Neural-network predictions for materials that may not exist

A (10-1) slab of Zn6Mg2LuYO11 (P2_1) (from the bulk band edges) was studied in ML-DFT (r2SCAN), where its ionization energy equals 5.8 eV.